Output of a DFT surrogate for possibly hypothetical materials (not calculations).

## SbOCl (Pnma)
ML-r2SCAN meta-GGA results
r2SCAN electronic dielectric constant: 4.85

## Os₅Co₂Si₇ (P6̄m2)
ML-r2SCAN meta-GGA results
modulus of elasticity in shear: 113 GPa

## ordered BaTe₀.₂S₀.₈ (R3̄m)
ML-r2SCAN+rVV10 results
estimated VBM–CBM gap: 1.61 eV

## CuMg(SeO4)2 (P21/c)
ML-r2SCAN meta-GGA results
estimated VBM–CBM gap: 1.57 eV

## Sc-terminated aluminium diboride-type ScB₂(112̄1)–Li(110) interface
ML-r2SCAN+rVV10 results
remark: this method failed a lab check
work of separation: 1.52 J/m2

## C15H11BF2N2 (C2/c), (13-3) surface
ML-r2SCAN meta-GGA results
IP: 5.42 eV

## TaW3 (Fm-3m), (100) surface
ML-r2SCAN meta-GGA results
WF: 3.87 eV

## BaMg8Al4 (I4/mmm)
ML-r2SCAN meta-GGA results
formation energy from the elements: -0.08 eV/atom